crystal  space group  theory  result
Rh<sub>4</sub>Pt<sub>5</sub>Ga  P4/mmm, No. 123  ML-r2SCAN  D(E<sub>F</sub>) with spin-orbit interaction 1.3 per eV per atom
Ba<sub>3</sub>Al<sub>3</sub>N<sub>5</sub>  P2<sub>1</sub>3, No. 198  ML-r2SCAN  maximum e<sub>31</sub>,f of a clamped film 0.4 C/m²
Ba<sub>2</sub>Pd<sub>3</sub>CuSb<sub>4</sub>  Ima2, No. 46  ML-r2SCAN  ρλ figure of merit along the worst transport axis 40 ×10⁻¹⁶ Ω m²
Cu<sub>2</sub>CdGeTeS<sub>3</sub>  Cm, No. 8  ML-r2SCAN  IR intensity summed over all modes 1613 km/mol